Properties predicted by machine learning for possibly hypothetical materials (not first-principles results).

[ML-r2SCAN with HSE06 band edges] ZrB12 on CdTe(001) (remark: this method failed a lab check): Schottky barrier height for electrons = 0.3 eV
[ML-r2SCAN with HSE06 band edges] PdSn/Cd2SeTe(001) interface (remark: this method failed a lab check): Schottky barrier height for electrons = 0.1 eV